Crystal	Theory	Valence offset (film less substrate) [eV]
R-3m B(10-11) on P63mc ZnO(11-20)	ML-r2SCAN+rVV10 with HSE06 band edges	2.38